# Learned estimates of DFT results for known or invented materials (not simulated directly)

Q: What does ML-r2SCAN+rVV10 with HSE06 band edges give for the BaMg2Sb2(0001) [P-3m1]/Zn2SnO4(011) [Imma] [spinel (111)] interface, lattice match 2?
A: The valence band offset ΔE_v (positive if lower in Zn2SnO4) is 2.8 eV.

Task: estimate the ML-r2SCAN result for YHfMo2N in R-3m.
Answer: formation energy -0.7 eV/atom

Q: What does ML-r2SCAN give for Hf8Nb6B3N5 in Cm?
A: The Drude plasma frequency is 3.3 eV.

Task: estimate the ML-r2SCAN result for FeCuGe2 in Pmc21.
Answer: Drude plasma frequency 2.5 eV